A fitted model's guesses:

crystal, symmetry, functional, energy separation to the next valence band of the same spin [eV]
TlPbCeBr6, P-31c, ML-r²SCAN+U+rVV10, 0.00